Surrogate-model predictions

tantalum hemicarbide (0001)/argon(100) stack
functional: ML-r2SCAN+rVV10
remark: this method failed a lab check: work of separation
W_sep: 0.19 J m-2

diiron boride (001)/PrMg(100) stack
functional: ML-r2SCAN+rVV10
W_sep: 3.24 J m-2

LaRh(010)/tin telluride (100) stack
functional: ML-r2SCAN+rVV10
remark: this method failed a lab check: work of separation
W_sep: 1.58 J m-2

I4/mmm La2BiO2(101) on P63/mmc Re(0001)
functional: ML-r2SCAN+rVV10
W_sep: 2.01 J m-2

silver subfluoride (01-11)/Y2BiO2(103) stack
functional: ML-r2SCAN+rVV10
W_sep: 1.79 J m-2

hexagonal lanthanum(0001)/sodium nitrate (0001) stack
functional: ML-r2SCAN+rVV10
remark: this method failed a lab check: work of separation
W_sep: 3.52 J m-2

Pt6Si5(001)/CaIn2P2(0001) stack
functional: ML-r2SCAN+rVV10
remark: this method failed a lab check: work of separation
W_sep: 2.39 J m-2

hafnium dodecaboride (111)/ferric oxide (0001) stack
functional: ML-r2SCAN+rVV10
remark: this method failed a lab check: work of separation
W_sep: 2.29 J m-2

dinickel silicide (100)/technetium(0001) stack
functional: ML-r2SCAN+rVV10
W_sep: 4.41 J m-2

dinickel silicide (001)/zirconium dodecaboride (100) stack
functional: ML-r2SCAN+rVV10
W_sep: 3.47 J m-2

radium(110)/LaGa2(10-11) stack
functional: ML-r2SCAN+rVV10
W_sep: 1.24 J m-2

ThNi2(0001)/LiPd(10-11) stack
functional: ML-r2SCAN+rVV10
W_sep: 2.83 J m-2

Hf3Al3C5(0001)/B13C2(01-12) stack
functional: ML-r2SCAN+rVV10
W_sep: 3.45 J m-2

Cmcm ZrSi2(001) on R-3 MgTiO3(01-12)
functional: ML-r2SCAN+rVV10
remark: this method failed a lab check: work of separation
W_sep: 1.44 J m-2

I4/mmm NbPd3(112) on Fm-3m AcH2(111)
functional: ML-r2SCAN+rVV10
W_sep: 2.57 J m-2

Fddd TiGe2(001) on P63/mmc Hf2S(0001)
functional: ML-r2SCAN+rVV10
W_sep: 3.77 J m-2

P4/mmm MnPt(001) on P-43m Cu3VSe4(100)
functional: ML-r2SCAN+rVV10
remark: this method failed a lab check: work of separation
W_sep: 1.83 J m-2

AgScO2(0001)/thulium oxysulfide (0001) stack
functional: ML-r2SCAN+rVV10
W_sep: 1.03 J m-2

ruthenium diboride (001)/niobium carbide (100) stack
functional: ML-r2SCAN+rVV10
W_sep: 2.47 J m-2

VTc(111)/PtCoO2(0001) stack
functional: ML-r2SCAN+rVV10
W_sep: 6.38 J m-2

Fm-3m Co2FeAl(110) on I-42d CuInS2(110)
functional: ML-r2SCAN+rVV10
remark: this method failed a lab check: work of separation
W_sep: 1.8 J m-2

palladium(110)/bismuth niobate (110) stack
functional: ML-r2SCAN+rVV10
remark: this method failed a lab check: work of separation
W_sep: 1.51 J m-2

protactinium nitride (100)/K2PtS2(001) stack
functional: ML-r2SCAN+rVV10
remark: this method failed a lab check: work of separation
W_sep: 0.83 J m-2

zabuyelite-structured lithium carbonate (001) with a barium(110) overlayer
functional: ML-r2SCAN+rVV10
remark: this method failed a lab check: a work of adhesion's change between two substrates
W_sep: 0.57 J m-2

δ-NbN(100)/scandium antimonide (100) stack
functional: ML-r2SCAN+rVV10
W_sep: 1.11 J m-2

TmNiSb(110)/RbO(011) stack
functional: ML-r2SCAN+rVV10
W_sep: 0.67 J m-2

Ir2Si(100)/Pd20Te7(01-12) stack
functional: ML-r2SCAN+rVV10
W_sep: 3.29 J m-2

Mg(0001) on ZnO(10−10) (wurtzite structure)
functional: ML-r2SCAN+rVV10
remark: this method failed a lab check: a work of adhesion's change between two substrates
W_sep: 1.35 J m-2

Fm-3m MgSe(100) on Pm-3m Mg3NF3(100)
functional: ML-r2SCAN+rVV10
W_sep: 0.5 J m-2

P-3m1 PtTe2(0001) on P-1 Bi4O7(010)
functional: ML-r2SCAN+rVV10
remark: this method failed a lab check: work of separation
W_sep: 0.28 J m-2

Cmcm BaPd(010) on I222 Ag2BaSnS4(001)
functional: ML-r2SCAN+rVV10
remark: this method failed a lab check: work of separation
W_sep: 1.43 J m-2

SrGa4(101)/zinc aluminum selenide (100) stack
functional: ML-r2SCAN+rVV10
remark: this method failed a lab check: work of separation
W_sep: 0.68 J m-2